Output of a DFT surrogate for possibly hypothetical materials:

Calculations on amorphous niobium zirconium oxide (Zr/(Nb+Zr) = 0.37) with ML-r²SCAN+rVV10 (remark: a learned potential made the glass) yield a mass density (ρ) of 4.78 g/cc. Calculations on hexagonal NpAl3N4 [#194] with ML-r²SCAN, quasi-harmonic to first order yield a mean linear thermal expansion coefficient at 300 K from r2SCAN of 6.6 ×10⁻⁶ K⁻¹. Calculations on AcPd2Ge2 [C2/c] with ML-r2SCAN meta-GGA yield a ΔH_f of -0.83 eV per atom. Calculations on ScCoCuAl [F-43m] with ML-r2SCAN meta-GGA yield a free-carrier plasma frequency of 3.92 eV.